Machine-learning estimates, not calculations

| Formula | Symmetry | System | Method | Result |
|---|---|---|---|---|
| 2H-molybdenum(IV) sulfide | - | Fe-N pair (Fe_i–N_S) | surrogate hybrid DFT (HSE06) | E_b (positive = bound) for (N_S-Fe_i)⁺ formed from N_S⁻ + Fe_i²⁺ 1.56 eV |
| gallium(III) arsenide | - | Ni-In pair (Ni_Ga–In_Ga) | surrogate hybrid DFT (HSE06) | E_b (positive = bound) for Fermi level at the conduction band minimum -0.02 eV |
| beta-Ga2O3 | C2/m | In on Ga's site next to Na on Ga's site | surrogate hybrid DFT (HSE06) | E_b (positive = bound) for neutral defects 0.06 eV |
| diamond-cubic Ge | Fd-3m | Hf on Ge's site next to Te on Ge's site | ML-estimated hybrid DFT (HSE06) | E_b (positive = bound) for neutral defects 0.3 eV |